Machine-learning estimates, not calculations

With ML-r2SCAN+rVV10, we obtain for P4/nmm PrSF(001) on I-42m Cu2ZnGeSe4(001) a work of separation W_sep of 0.85 J/m^2.
Calculations on a film of L21 Co2FeAl(110) on cubic GaAs(110) with ML-r2SCAN+rVV10 (remark: this method failed a lab check: work of separation) yield a work of separation W_sep of 2.2 J/m^2.
With ML-r2SCAN+rVV10, we obtain for a film of fcc Cu(111) on tetragonal TiAl(110) a work of separation W_sep of 3.27 J/m^2.
Calculations on a film of tetragonal Ta2Ni(101) on hexagonal Ti(10-10) with ML-r2SCAN+rVV10 yield a work of separation W_sep of 4.73 J/m^2.